Neural-network predictions for known or invented materials (not simulated directly).

- Ru3Pt intermetallic [R-3m], (10-11)-oriented surface: ML-r2SCAN meta-GGA vacuum work function 4.93 eV
- CaSiSn2O4 [Cmcm], (130) surface: ML-r2SCAN meta-GGA vacuum work function 3.88 eV
- SrInFe2Ni13 intermetallic [R-3m], (10-14)-oriented surface: ML-r2SCAN meta-GGA vacuum work function 3.84 eV
- Zr3Ag3Al2 intermetallic [P6_3/mcm], (10-10)-oriented surface: ML-r2SCAN meta-GGA vacuum work function 4.09 eV